Surrogate-model predictions

polar orthorhombic hafnium dioxide (Pca2_1), complex formed by interstitial vanadium and scandium replacing hafnium by estimated HSE06 hybrid DFT (remark: shallow levels aren't counted) → E(−2/−3) - E_VBM 5.6 eV